# Neural-network predictions

According to ML-DFT-r2SCAN, As8 Cs3 N21 Sb4 in No. 62 has a largest ωLO among the polar modes of 1078 cm⁻¹.
According to ML-DFT-r2SCAN, As1 Ru1 Ta1 in No. 216 has a largest ωLO among the polar modes of 287 cm⁻¹.
According to ML-DFT-r2SCAN, O7 Sr2 Ta2 in No. 74 has a largest ωLO among the polar modes of 843 cm⁻¹.
According to ML-DFT-r2SCAN, As6 Ba3 Ge4 in No. 11 has a largest ωLO among the polar modes of 288 cm⁻¹.
At the ML-DFT-r2SCAN level, O6 Sb1 Sr2 Tb1 in No. 225 shows a largest ωLO among the polar modes of 765 cm⁻¹.
At the ML-DFT-r2SCAN level, Cs1 Mo2 O8 Sm1 in No. 126 shows a largest ωLO among the polar modes of 957 cm⁻¹.
At the ML-DFT-r2SCAN level, Ag2ZnSiSe2S2 in Fmm2 shows a largest ωLO among the polar modes of 497 cm⁻¹.
At the ML-r²SCAN and r²SCAN+rVV10 level, Ag3 Ge2 Hg2 K1 S8 in No. 81 shows a largest ωLO among the polar modes of 410 cm⁻¹.
At the ML-r²SCAN+U level, Ca4 Mg1 O12 Po3 in No. 1 shows a largest ωLO among the polar modes of 674 cm⁻¹.
At the ML-r²SCAN+U and HSE06 level, Ba2 Ge8 Mg13 Mn1 in No. 8 shows a largest ωLO among the polar modes of 312 cm⁻¹.
At the ML-r²SCAN+rVV10 and r²SCAN level, Ba1 H4 O6 P2 in No. 2 shows a largest ωLO among the polar modes of 2997 cm⁻¹.
At the ML-r²SCAN+U+rVV10 and HSE06 level, F8 Mg1 Sb2 in No. 2 shows a largest ωLO among the polar modes of 627 cm⁻¹.